Every entry in this file is a machine-learned estimate of what the listed functional would return, not a calculated or measured result. Some random noise has been added.

Using estimated r2SCAN, we find that the work of separation (relaxed separated slabs minus the joined interface, per unit area, with the impurity on its preferred side) for the Ga(010)/VN(110) (rock salt structure) junction incorporating H at 9.3 atoms per nm² (remark: not checked against measurements) is about 0.7 J/m².
Here the binding energy (separated minus paired, all defects neutral) for the La_Si substitutional defect and the Pt_i defect in adjacent positions in the SiGe (F-43m) lattice is given by estimated HSE06 as 1.83 eV.
Q: What is the estimated HSE06 binding energy (drop in energy from two distant neutral defects to one neutral pair) for silicon containing substitutional Sn on the Si site and Na at a site normally held by Si as nearest neighbours? A: 0.9 eV.
Question: For silicon with one Mg atom in place of a host Si atom sitting right next to a vacancy on the Si sublattice, what is the binding energy (energy released when two neutral defects form a neutral pair) in estimated HSE06? Answer: 2.4 eV.
Turning to an interstitial Fe atom placed at the amorphous Hf2La2O7-on-Si(001) interface (remark: an idealized interface; a learned potential made the glass), the estimated r2SCAN bulk-to-interface segregation energy amounts to about 0.1 eV.
Estimated r2SCAN+rVV10 | Au(111) bonded to rutile-type RuO2(101) with 7.2e14 H atoms per square centimetre in between (remark: this method has passed no lab check, and failed one on pairs that react) | relaxed work of adhesion | about 0.87 J/m2
We report the estimated HSE06 defect binding energy (pair and separate parts all uncharged, positive means bound) for substitutional vanadium on the Ge site next to an interstitial B atom in SiGe, ordered as zinc blende (the real alloy is random) as 2.09 eV.
The estimated HSE06 pair dissociation energy (energy needed to split the neutral pair into isolated neutral defects) for the Sn_N substitutional defect in the first coordination shell of a single O vacancy in Si2N2O is 2.7 eV.
The binding energy (drop in energy from two distant neutral defects to one neutral pair) for the nearest-neighbour pair of the Li_Si substitutional defect and the Si vacancy in SiC (P63mc), according to estimated HSE06, is 2.64 eV.
The estimated HSE06 result for the stepwise interstitial binding energy of an interstitial O atom attached to the dopant-decorated vacancy As3V in germanium (remark: all defects neutral) is 0.7 eV.
System: substitutional Sn at an interface site in the Ni3Si/Ge(001) stack (remark: an idealized interface); functional: estimated r2SCAN; best-site segregation energy: about -0.63 eV.
If you need the relaxed work of separation (cost per unit area of detaching the film, with the impurity on the more favourable face) for a film of Re(0001) on MnP-type PdSi(011) with a sheet density of 8.9e14 F atoms per cm² at the interface (remark: not checked against measurements), estimated r2SCAN gives 0.56 J/m2.
In the case of a pair of adjacent defects in monolayer MoS2 comprising one Hf atom adsorbed on the sheet and an adsorbed Ta atom, the neutral binding energy (referenced to the two isolated neutral defects, positive if pairing is favoured) from estimated HSE06 is about 2.1 eV.
Modelling a substitutional As atom sitting between the CaAl2 (relaxed from COD 1010450) film and the Si(111) surface (remark: an idealized interface) with estimated r2SCAN, one finds that the segregation energy (negative when the best interface site is more stable than a site inside the semiconductor) is -1.1 eV.
We report the estimated r2SCAN+rVV10 film-substrate work of separation (including relaxation, with the impurity remaining on the surface where it is more stable) for the Co(0001)/baddeleyite-type HfO2(111) interface after the addition of an amount of Cl equivalent to 2/3 ML (remark: this method failed a lab check: a work of adhesion's change between two substrates) as about 0.7 J/m².
Note on an interstitial Fe atom attached to a single Zn2V defect in Si (Fd-3m): trap binding energy (last interstitial only, all species neutral, positive if trapped) with estimated HSE06 is 2.98 eV.
Going by estimated HSE06, the pair binding energy (energy of the isolated neutral defects minus that of the neutral pair) for the nearest-neighbour pair of an extra Sc atom between lattice sites and Cl substituting for Si in Si should be 2.13 eV.
The estimated r2SCAN number for the segregation energy (dopant energy at the best interface site minus that inside the semiconductor) of substitutional Al on the Si site at the plane of contact between La5Si3 and SiGe(001) (remark: an idealized interface) is about -1.27 eV.
